Within ML-DFT (r2SCAN), tetragonal Ga1 Nd1 O5 Sr2 (I4/mcm) is found to have an effective hole mass parallel to the ab plane of 2.0 mₑ.